Machine-learning estimates, not calculations

{"formula": "La(111) on VSi-ended V3Si(001) (A15 structure)", "xc": "estimated r2SCAN+rVV10", "remark": "this method has passed no lab check, and failed one on pairs that react", "work of separation [J/m²]": 3.03}
{"formula": "film of Ca(110) [Fm-3m] on YScO3(110) [Pnma]", "xc": "estimated r2SCAN+rVV10", "remark": "this method failed a lab check: work of separation", "work of separation [J/m²]": 1.48}
{"formula": "film of LaSn3(110) [Pm-3m] on Zr3Te(110) [I-4]", "xc": "estimated r2SCAN+rVV10", "work of separation [J/m²]": 2.96}
{"formula": "film of Gd2BiO2(001) [I4/mmm] on TiB2(10-11) [P6/mmm]", "xc": "estimated r2SCAN+rVV10", "work of separation [J/m²]": 2.64}